Surrogate-model predictions

ML-r2SCAN+rVV10 gives the cubic Co2MnGa(110)/orthorhombic Cr3C2(001) interface a separation work of 4.6 J/m².
ML-r2SCAN+rVV10 gives the rhombohedral Bi2Se3(0001)/tetragonal CuBSe2(110) interface a separation work of 0.25 J/m².
ML-r2SCAN+rVV10 gives the hexagonal Pt2B(0001)/orthorhombic Si2N2O(010) interface (remark: this method failed a lab check: work of separation) a separation work of 2.19 J/m².
ML-r2SCAN+rVV10 gives the orthorhombic Pd7Se4(100)/olivine-type BeAl2O4(101) interface (remark: this method failed a lab check: work of separation) a separation work of 1.04 J/m².
ML-r2SCAN+rVV10 gives the CuAu-type NbIr(100)/tetragonal PbF4(001) interface (remark: this method failed a lab check: work of separation) a separation work of 6.58 J/m².
ML-r2SCAN+rVV10 predicts that the cubic LaMg(111)/cubic BaMoO3(111) interface has a separation work of 3.08 J/m².
ML-r2SCAN+rVV10 predicts that the orthorhombic TiSi(210)/cubic YSb(100) interface has a separation work of 1.36 J/m².
ML-r2SCAN+rVV10 predicts that OsB2(210) (ruthenium diboride structure) with a Ga(010) overlayer (remark: this method has passed no lab check, and failed one on pairs that react) has an ideal work of separation (W_sep) of 2.44 J/m².
ML-r2SCAN+rVV10 gives Pmmn CuTe(001) on R3m GeTe(11-20) (remark: this method failed a lab check: work of separation) a separation work of 0.32 J/m².
ML-r2SCAN+rVV10 predicts that the orthorhombic Ni2Si(001)/tetragonal Fe2B(001) interface has a separation work of 4.29 J/m².
ML-r2SCAN+rVV10 predicts that I4/mmm TiAl3(001) on Pm-3m TbZn(110) has a separation work of 2.72 J/m².
ML-r2SCAN+rVV10 predicts that the tetragonal Zr9S2(001)/B2 LiTl(100) interface has a separation work of 2.41 J/m².
ML-r2SCAN+rVV10 gives the tetragonal Fe2B(001)/β-Mn-type Mo3Al2C(100) interface a separation work of 4.5 J/m².
ML-r2SCAN+rVV10 predicts that the body-centered cubic Li(110)/tetragonal CoSn2(110) interface has a separation work of 1.82 J/m².
ML-r2SCAN+rVV10 predicts that the tetragonal Mo2N(001)/B2 TmTl(100) interface has a separation work of 3.02 J/m².
ML-r2SCAN+rVV10 predicts that the trigonal Co2AlSi2(11-20)/orthorhombic CaSnO3(001) interface (remark: this method failed a lab check: work of separation) has a separation work of 1.87 J/m².
ML-r2SCAN+rVV10 gives InTaO4(010) (wolframite structure) with a Ce(111) overlayer (remark: this method failed a lab check: a work of adhesion's change between two substrates) an ideal work of separation (W_sep) of 2.56 J/m².
ML-r2SCAN+rVV10 predicts that the zircon-type CaCrO4(101)/orthorhombic Ag2GeS3(100) interface has a separation work of 0.33 J/m².
ML-r2SCAN+rVV10 predicts that the B35 CoSn(0001)/cubic ScAl3(111) interface has a separation work of 3.19 J/m².
ML-r2SCAN+rVV10 predicts that the cubic RhSi(111)/cubic TiW(111) [bcc (111)] interface has a separation work of 5.14 J/m².
ML-r2SCAN+rVV10 predicts that P63/m Ti3Se4(10-10) on Fm-3m LaBi(100) has a separation work of 1.14 J/m².
ML-r2SCAN+rVV10 gives the monoclinic TaSe3(10-1)/hexagonal YSi2(11-20) interface a separation work of 0.55 J/m².
ML-r2SCAN+rVV10 gives Fm-3m Pt(111) on Pm-3n Nb3Sn(100) a separation work of 5.03 J/m².
ML-r2SCAN+rVV10 gives R3c BiFeO3(11-20) on Fm-3m PbSe(110) a separation work of 1.03 J/m².
ML-r2SCAN+rVV10 predicts that the CsCl-type VTc(110)/orthorhombic AuSn4(010) interface has a separation work of 2.69 J/m².
ML-r2SCAN+rVV10 predicts that R-3m CdCN2(11-20) on Fd-3m Ge(110) has a separation work of 1.11 J/m².
ML-r2SCAN+rVV10 predicts that the cubic La(110)/hexagonal PtSn(10-11) interface has a separation work of 3.39 J/m².
ML-r2SCAN+rVV10 predicts that the tetragonal NbRu(101)/cubic YZn(111) interface has a separation work of 3.29 J/m².
ML-r2SCAN+rVV10 predicts that MoC(10−10) (tungsten carbide structure) with a CoAl(110) overlayer (remark: this method has passed no lab check, and failed one on pairs that react) has an ideal work of separation (W_sep) of 4.42 J/m².
ML-r2SCAN+rVV10 gives R-3c Al2O3(0001) on P-3m1 La2O2S(0001) a separation work of 1.74 J/m².
ML-r2SCAN+rVV10 predicts that the tetragonal HfSiS(001)/tetragonal Ti5Si4(001) interface has a separation work of 1.36 J/m².
ML-r2SCAN+rVV10 predicts that Pm-3n W(100) on P-3m1 Nd2O2S(0001) (remark: this method failed a lab check: work of separation) has a separation work of 2.07 J/m².